Rough figures, taken from calculations and perturbed at random

At the approximate HSE06 level, a nearest-neighbor pair of a titanium atom occupying an aluminum site and oxygen on the nitrogen site in wurtzite AlN shows a ε(+1/0) − E_V of 4.08 eV. According to approximate HSE06, a vacant O site next to the Mg-on-Hf substitution in Hf0.5Zr0.5O2 in hafnia's polar orthorhombic form, with Hf and Zr in alternate (001) planes has a pair binding energy (Mg_Hf(-2) + v_O(0) → Mg_Hf–v_O(-2)) of 0.17 eV. According to approximate HSE06, the S_O-Sc_Hf pair in monoclinic HfO2 (remark: a level of S_O–Sc_Hf may be missing) has a transition level above valence band (+3/+1) of 1.91 eV. At the approximate r2SCAN level, the Ti interstitial in charge state +3 in GaN (wurtzite, unpaired electrons: 1) shows a long-range migration barrier (within the (0 0 1) plane) of 2.12 eV.